These notes report only estimates from a machine-learned model of what the named methods would give, not calculations or measurements. Some random noise has been added.

Surrogate r2SCAN bulk-to-interface segregation energy for the N_i defect located at the Si(110)/RhSi boundary (remark: an idealized interface): about -1.17 eV.
The surrogate r2SCAN prediction for the segregation energy (negative when the best interface site is more stable than a site inside the semiconductor) of the Na_i defect located at the Ge(110)/TaSi2 boundary (remark: an idealized interface) is about -1.7 eV.
Q: What is the surrogate r2SCAN interface segregation energy (referenced to the dopant inside the semiconductor, negative if the best interface site attracts it) for S on a host lattice site sitting between the PdSn4 film and the Si(110) surface (remark: an idealized interface)? A: -2.2 eV.
Result for one Na atom in an interstitial position placed at the Ca2In-on-Ge(110) interface (remark: an idealized interface), surrogate r2SCAN level, segregation energy (final minus initial energy as the dopant leaves the semiconductor interior for the best interface site): about -0.9 eV.
At the surrogate r2SCAN level, the segregation energy per atom (most stable interface position minus a position inside the semiconductor) for a single Mn interstitial at the interface that SiGe(001) forms with W (remark: an idealized interface) is about -2.3 eV.
Surrogate r2SCAN | the Mg/Si(111) interface with a single Li interstitial (remark: an idealized interface) | segregation energy (best interface site versus semiconductor bulk, negative values favour pile-up) | -0.1 eV
Based on surrogate r2SCAN, the dopant segregation energy (best interface site relative to the semiconductor interior, negative if the interface is preferred) for substitutional As on the Si site at the interface between amorphous Ga2O3 and Si3Ge(001) (remark: an idealized interface; a learned potential made the glass) is estimated at -1.0 eV.
Surrogate r2SCAN predicts the segregation energy (energy change on moving the dopant from inside the semiconductor to its most stable interface site) for an extra Pd atom between lattice sites at the interface that Si(001) forms with NbGe2 (remark: an idealized interface) to be -1.66 eV.
At the surrogate r2SCAN level, the interface segregation energy (lowest-energy interface site minus semiconductor bulk site) for the Zn/Ge(001) interface with Sn at a site normally held by Ge (remark: an idealized interface) is -0.15 eV.
What does surrogate r2SCAN give for the energy of segregation (dopant at the optimal interface site minus dopant in the semiconductor) of interstitial H where Ir meets Si(001) (remark: an idealized interface)? -1.0 eV.
Method: surrogate r2SCAN; property: best-site segregation energy (interface minus semiconductor interior); structure: an interface between Mo3Ge and Si(110) containing Na at an interstitial site (remark: an idealized interface); value: about -1.75 eV.
Applied to an extra Ta atom between lattice sites at the interface between amorphous Al0.6Nd0.4O1.5 and Si(001) (remark: an idealized interface; a learned potential made the glass), surrogate r2SCAN gives the best-site segregation energy as about -0.02 eV.
In surrogate r2SCAN, the best-site segregation energy associated with substitutional S on the Si site at the amorphous La0.8Si0.2O1.6/Si(001) interface (remark: an idealized interface; a learned potential made the glass) is about -2.03 eV.
With surrogate r2SCAN, the segregation energy (negative when the best interface site is more stable than a site inside the semiconductor) for Bi at a site normally held by Ge at the buried interface of Sn-covered Ge(001) (remark: an idealized interface) is -1.2 eV.
Note that the surrogate r2SCAN dopant segregation energy for the Y3Si5/Ge(001) heterointerface hosting one Zr atom in an interstitial position (remark: an idealized interface) is -1.3 eV.
